1. Ta2Mo2C3 (C2/m), neutral C vacancy, C-rich: ML-DFT (r2SCAN) formation energy 0.93 eV
2. zinc aluminum selenide (Zn₃Al₂Se₆) (R3), neutral vacancy on the Se sublattice, in the selenium-rich limit: ML-DFT (r2SCAN) formation energy 3.10 eV
3. V₆O₃N (R3), neutral vacancy on the N sublattice, in the nitrogen-rich limit: ML-DFT (r2SCAN) formation energy 2.70 eV
4. intermetallic WRu₃ (Pm3̄m), neutral vacancy on the Ru sublattice, in the ruthenium-rich limit: ML-DFT (r2SCAN) formation energy 2.73 eV
5. barium radium ruthenium oxide (BaRa₂RuO₅) (Immm), neutral vacancy on the O sublattice, in the oxygen-rich limit: ML-DFT (r2SCAN) formation energy 3.92 eV
6. intermetallic Li₃Hg₅Bi (P6̄2m), neutral vacancy on the Hg sublattice, in the mercury-rich limit: ML-DFT (r2SCAN) formation energy 0.26 eV
7. Sc₅SbTe₅ (C2/m), neutral vacancy on the Te sublattice, in the tellurium-rich limit: ML-r2SCAN+rVV10 formation energy 3.78 eV
8. MnFePt2 (P4/mmm), neutral Pt vacancy, Pt-rich: ML-DFT (r2SCAN) formation energy 2.45 eV
9. titanium cadmium aluminum boride (Ti₃CdAlB₃) (P3̄m1), neutral vacancy on the Cd sublattice, in the cadmium-rich limit: ML-DFT (r2SCAN) formation energy 1.22 eV
10. BiSbTe3 (P2/m), neutral Te vacancy, Te-rich: ML-r2SCAN+rVV10 formation energy 1.61 eV
11. intermetallic Pt₂Ga₃ (P3̄m1), neutral vacancy on the Ga sublattice, in the gallium-rich limit: ML-DFT (r2SCAN) formation energy 0.87 eV
12. Mn2TiIn (Fm-3m), neutral Mn vacancy, Mn-rich: ML-DFT (r2SCAN) formation energy 0.96 eV
13. strontium niobium hydride (SrNbH₇) (P2₁/m), neutral vacancy on the Sr sublattice, in the strontium-rich limit: ML-DFT (r2SCAN) formation energy 5.05 eV
14. yttrium rhenium carbide (Y₂ReC₂) (Pnma), neutral vacancy on the C sublattice, in the carbon-rich limit: ML-DFT (r2SCAN) formation energy 1.81 eV
15. CuBeGaSe3 (C2221), neutral Cu vacancy, Cu-rich: ML-r2SCAN+rVV10 formation energy 0.38 eV
16. CsZr₃ON₃ (Pmn2₁), neutral vacancy on the O sublattice, in the oxygen-rich limit: ML-DFT (r2SCAN) formation energy 6.12 eV
17. RbVTeO6 (P1), neutral O vacancy, O-rich: ML-DFT (r2SCAN) formation energy 1.51 eV
18. Ca2B2Si (Fdd2), neutral Ca vacancy, Ca-rich: ML-DFT (r2SCAN) formation energy 2.18 eV
19. Al₄Sb₂Se₃ (Imm2), neutral vacancy on the Se sublattice, in the selenium-rich limit: ML-DFT (r2SCAN) formation energy 3.07 eV
20. CuP₃O₉ (Cc), neutral vacancy on the Cu sublattice, in the copper-rich limit: ML-DFT (r2SCAN) formation energy 6.68 eV
21. TaIr3 (Pm-3m), neutral Ir vacancy, Ir-rich: ML-DFT (r2SCAN) formation energy 3.32 eV
22. NiNb2O6 (P42/mnm), neutral Ni vacancy, Ni-rich: ML-DFT (r2SCAN) formation energy 4.71 eV
23. RaPd2O6 (P-31m), neutral O vacancy, O-rich: ML-DFT (r2SCAN) formation energy 0.84 eV
24. calcium copper vanadium oxide (CaCuV₂O₇) (C2/c), neutral vacancy on the vanadium sublattice, in the vanadium-rich limit: ML-DFT (r2SCAN) formation energy 11.53 eV